Estimates, from a fitted model

Columns: ML-estimated energy gap [eV]; ML-estimated formation enthalpy [eV/atom]; ML-estimated coefficient of thermal conductivity [W/m·K]; ML-estimated shear modulus [GPa]; ML-estimated bulk modulus [GPa]
Mo0.3W0.7S2: 2.05, -0.92, 81, 41.9, 55
EuH2NO5: 3.43, -1.51, 1.98, 21.5, 50
KAg5P2S8: 2.56, -0.44, 0.296, 13.1, 41
Pbca Zn0.9Mg0.1Sb: 0.66, -0.13, 2.38, 29.6, 53
P-1 GdZnO3: 3.99, -2.73, 3.70, 60, 150
PbB0.3Sc0.7O2Br: 3.50, -2.24, 1.11, 19.9, 46
C7H8AuBr0.7Ag0.3N2: 2.17, 0.06, 1.84, 6.1, 13
Li3MoO4F: 4.83, -2.45, 2.40, 28.1, 45
CdK2SiSe2O2: 3.18, -1.70, 1.12, 15.8, 33
K3GaP2: 1.48, -0.57, 1.65, 10.6, 23
BaO3Sr2: 4.92, -2.99, 2.73, 48.7, 80
Li3.96K0.04WO5: 4.10, -2.37, 2.52, 56, 90
K10Cd4Sn4Te17: 1.34, -0.77, 0.61, 9.2, 16
Nd2Ba3O5H2: 3.43, -2.69, 1.64, 38.5, 72
Al0.08Tl2Te0.92S3: 1.62, -0.26, 0.464, 9.7, 20
Ag20Cs3Te13: 0.56, -0.31, 0.181, 11.4, 36